Estimated by a model fitted to DFT

compound  space group  case  theory  remark  result
zinc-blende GaP  -  Mn substituting for Ga beside B substituting for Ga  surrogate HSE06  shallow levels aren't counted  0/-1 thermodynamic level (from VBM) 0.6 eV
zincite (ZnO)  -  F at an interstitial site paired with an interstitial Mn atom at nearest-neighbour distance  estimated HSE06  shallow levels aren't counted  ε(+2/+1) referenced to the valence band edge 0.83 eV
silicon  -  substitutional Ti on the Si sublattice diffusing with a Si vacancy, q = 0  ML-estimated HSE06  -  rate-limiting migration barrier 1.85 eV
HfZrO4  Pc  Na substituting for Hf adjacent to an empty O lattice site, an ordered alloy  ML-HSE06  -  binding energy of the -1 complex 2.08 eV
zinc-blende InP  F-43m  first-neighbour pair formed by substitutional La on the In site and a single Lu atom replacing In  estimated HSE06  -  binding energy (attraction positive) for La_In(0) + Lu_In(0) → La_In–Lu_In(0) -0.01 eV
monoclinic ZrO2  P21/c  complex of a Ga atom occupying a Zr site and S replacing an O atom  ML-estimated HSE06  -  binding energy of the complex formed via Ga_Zr(-1) + S_O(0) → Ga_Zr–S_O(-1) 1.25 eV
4H-SiC  -  Sc-on-Si substitution with K at a site normally held by C as its nearest neighbour  surrogate HSE06  shallow levels aren't counted  (0/-1) level measured from the valence band maximum 1.8 eV
sinoite (Si2N2O)  -  P at a site normally held by O immediately neighbouring the C-on-N substitution  estimated HSE06  -  charge-neutral pair binding energy 0.68 eV
zinc-blende GaAs  -  interstitial Re atoms, q = +3  ML-estimated r2SCAN  -  migration barrier 1.52 eV
α-Al2O3  -  Be_Al substitution next to nitrogen at an oxygen site  estimated HSE06  -  defect-pair binding energy for Be_Al(-1) + N_O(+1) → Be_Al–N_O(0) 1.17 eV
cubic BN  -  Cr interstitial as a nearest neighbour of interstitial Na  ML-HSE06  shallow levels aren't counted  transition level above valence band (+2/+1) 3.32 eV
diamond-cubic Ge  Fd-3m  1NN complex of the Au_Ge substitutional defect with one Ga atom in place of a host Ge atom  estimated HSE06  -  association energy for Au_Ge(0) + Ga_Ge(-1) + 2 h⁺ → Au_Ge–Ga_Ge(+1) 0.51 eV
ferroelectric orthorhombic HfO2  -  F replacing an O atom next to Li at a Hf site  ML-estimated HSE06  -  binding energy, neutral complex from neutral partners 5.4 eV
cuprite (Cu2O)  -  molybdenum at a copper site next to a manganese atom at an interstitial site  surrogate HSE06  -  charge-conserving binding energy for Mo_Cu(+1) + Mn_i(0) → Mo_Cu–Mn_i(+1) 0.5 eV
wurtzite BeO  P63mc  substitutional boron on the beryllium sublattice paired with yttrium on the beryllium site  ML-HSE06  shallow levels aren't counted  0/-2 charge-state transition energy above the VBM 7.65 eV
2H-AlN  -  Sn atom occupying an Al site paired with an extra, interstitial H atom  ML-estimated HSE06  -  binding energy (positive if they attract) (Sn_Al(-1) + H_i(-1) → Sn_Al–H_i(-2)) -0.09 eV
CaF2  Fm-3m  C on F's site next to F on Ca's site  ML-HSE06  shallow levels aren't counted  +4/+2 ionization level above the VBM 3.31 eV
crystalline InGaZnO4, with Ga and Zn ordered in rows  -  one Na atom in place of a host In atom and Zn on the Ga sublattice on neighbouring sites  ML-HSE06  -  binding energy for E_F pinned at mid-gap -0.71 eV
bulk 2H-WSe2  -  interstitial iron beside a Li_W substitution  ML-HSE06  -  complex binding energy with E_F at the valence band's top 1.54 eV
SnO2  -  diffusing Sr interstitials, q = +2, rutile  ML-predicted HSE06  -  hopping barrier for long-range diffusion 0.76 eV
bixbyite In2O3  -  nearest-neighbour pair of the Fe-on-In substitution and a single Ge atom replacing In  ML-predicted HSE06  -  binding energy of the pair in charge state +2 -0.21 eV
bixbyite Sc2O3  -  Br_int in charge state +1  ML-r2SCAN  -  migration barrier 1.57 eV
hexagonal GaN  -  rhenium atom occupying a gallium site next to interstitial hydrogen  estimated HSE06  shallow levels aren't counted  (+3/+2) level measured from the valence band maximum 0.95 eV
cubic Y2O3  Ia-3  single Cu atom replacing Y and substitutional Cu on the Y site on neighbouring sites  ML-predicted HSE06  -  complex binding energy with E_F at the conduction band's bottom -0.53 eV
hexagonal La2O3  -  Cd on La's site next to Ge on La's site  ML-estimated HSE06  -  energy released by the reaction Cd_La(-1) + Ge_La(+1) → Cd_La–Ge_La(0) 0.44 eV
α-quartz SiO2  P3221  interstitial Li next to H at an interstitial site  ML-estimated HSE06  -  binding energy (positive if they attract) (Fermi level at the valence band's top) -1.15 eV
anatase TiO2  I41/amd  nearest-neighbour pair of a single Sr atom replacing Ti and substitutional Mg on the Ti site  ML-predicted HSE06  -  binding energy (positive if they attract) (Mg_Ti(-2) + Sr_Ti(0) → Mg_Ti–Sr_Ti(-2)) 0.57 eV
rutile GeO2  -  Cu on Ge's site next to a vacancy of O  estimated HSE06  shallow levels aren't counted  ε(+2/+1) referenced to the valence band edge 0.17 eV
β-Ga2O3  -  Fe occupying one Ga site as a nearest neighbour of a single Ti atom replacing Ga  ML-estimated HSE06  shallow levels aren't counted  E(+1/0) − E_VBM 3.28 eV
zircon-type HfSiO4  -  Sc occupying one Hf site with the F-on-O substitution as its nearest neighbour  ML-estimated HSE06  shallow levels aren't counted  transition level above valence band (+1/0) 0.11 eV
CdTe  F-43m  Sc migration by the vacancy mechanism, zinc-blende, on Cd's site, paired with a vacancy of Cd, charge -1  ML-HSE06  -  migration barrier 1.5 eV
cubic BAs  -  nearest-neighbour pair of Si at a site normally held by B and a single Fe atom replacing B  estimated HSE06  -  complex binding energy, Fe_B(+1) + Si_B(+1) → Fe_B–Si_B(+2) -0.26 eV